Calculated results with some random noise added

When a nearest-neighbor pair of a N atom occupying an O site and a Hf_Si substitution in α-quartz SiO2 is calculated with approximate HSE06, the association energy for Hf_Si(0) + N_O(+1) → Hf_Si–N_O(+1) is -0.2 eV.